Estimated by a model fitted to DFT

ML-estimated r2SCAN+rVV10 predicts that K2PdCl6(111) covered by YPt3(111) (remark: this method failed a lab check: work of separation) has a W_sep of 1.5 J m⁻². ML-estimated r2SCAN+rVV10 predicts that a Hf(0001)/Al-terminated Ta2AlC(0001) stack (remark: this method has passed no lab check, and failed one on pairs that react) has a W_sep of 3.8 J m⁻². ML-estimated r2SCAN+rVV10 predicts that Be(10-10) covered by Re(10-11) has a W_sep of 5.2 J m⁻². ML-estimated r2SCAN+rVV10 gives a Ba(110)/LiTaO3(11−20) stack (remark: this method failed a lab check: a work of adhesion's change between two substrates) a W_sep of 1.4 J m⁻².